Estimates only: a machine-learned model predicted what each named method would give, and no value below is a calculation or measurement. Some random noise has been added.

For the binding energy (neutral pair from neutral constituents, positive if bound) of a pair made of a F substitutional on Ge and a Pd substitutional on Ge in zinc-blende SiGe (ordered alloy phase), ML-estimated HSE06 yields 1.0 eV.
Note on S at a site normally held by Si at the interface of amorphous Ga₀.₉Al₀.₁O₁.₅ on Si(001) (remark: an idealized interface; a learned potential made the glass): interface segregation energy (referenced to the dopant inside the semiconductor, negative if the best interface site attracts it) with ML-estimated r2SCAN is about -1.34 eV.
Using ML-estimated r2SCAN, we find that the relaxed interfacial work of separation for Pd(001) on baddeleyite-structured ZrO₂(1̄11) with 10.1 O atoms per square nanometre between them (remark: not checked against measurements) is 0.37 J/m^2.
For the Mg_Sn–Nbᵢ center in rutile stannic oxide (P4₂/mnm), the complex binding energy (neutral pair from neutral constituents, positive if bound) expected from ML-estimated HSE06 is about 5.3 eV.
The binding energy (positive if they attract) (between neutral defects) that ML-estimated HSE06 assigns to the (Be_Si + Al_i) complex in quartz (SiO2) (P3_221) is about 9.87 eV.
